Q: What does ML-r2SCAN give for the Al$_4$PdPrSi$_2$ (1 0 2) surface (space group P4/mmm)?
A: The work function is 4.19 eV.

Task: estimate the ML-r2SCAN result for CCa$_7$Pd$_8$Pt$_7$Y (space group P4mm).
Answer: plasma frequency 3.50 eV